# A fitted model's guesses for materials that may not exist (not simulated directly)

ML-r2SCAN+rVV10 and r2SCAN run on GeOSe in P2_1/c, #14 finished: electron-polaron mass m_pol = 0.43 mₑ
ML-r2SCAN+U shifted to the HSE06 gap run on Cr3AlCa6Si6O24 in C2/c, #15 finished: photon energy at which the direct absorption coefficient reaches 1 μm⁻¹ = 5.19 eV
ML-r2SCAN run on Ni5B2 in Cmmm, #65 finished: daylight transmission at 10 nm thickness = 24.8 %
ML-r2SCAN run on RhAu2Ca2 in C2/c, #15 finished: A^U = 0.73
ML-r2SCAN+U run on SrK3OF5 in I4mm, #107 finished: in-plane electron effective mass m*_ab = 2.36 mₑ
ML-r2SCAN run on IrCaAs2 in Cmcm, #63 finished: formation energy with SOC = -0.73 eV per atom
ML-r2SCAN run on Bi2Ni3Te2 in C2/m, #12 finished: B/G = 2.83
ML-r2SCAN+U+rVV10 shifted to the HSE06 gap run on Bi7YGe6O24 in R3, #146 finished: refractive index at 589 nm = 2.09
ML-r2SCAN+rVV10 run on PdP4 in P2_1/c, #14 finished: ρ = 4.52 g cm⁻³
ML-r2SCAN run on Fe2HoSi in Pnma, #62 finished: real part ε_1 of the complex permittivity for 633 nm light = 1.2
ML-r2SCAN run on Ga6CrSr2 in Fm-3m, #225 finished: Young modulus = 86 GPa
ML-r2SCAN run on Fe25Cr4Ta6 in C2/m, #12 finished: energy of the lowest non-ferromagnetic order relative to the ferromagnetic state = -3 meV per magnetic atom
ML-r2SCAN run on Al7Ni12GeAs4 in P1, #1 finished: cohesive energy of the solid = 4.47 eV per atom
ML-r2SCAN run on Al4SnNiCu2 in P1, #1, neutral vacant nickel site (Va_Ni), Ni-rich limit finished: formation energy before relaxation = 2.07 eV
ML-r2SCAN+rVV10 with HSE06 band edges run on ordered In0.5Al0.5Sb in I-42d, #122, substitutional magnesium impurity at the indium site (Mg_In) (remark: further charges may be stable) finished: (-1/0) charge transition level below the CBM = 1.32 eV
ML-r2SCAN+U shifted to the HSE06 gap run on Np2LaAc4SrO16 in P2/c, #13 finished: V_d = 15.4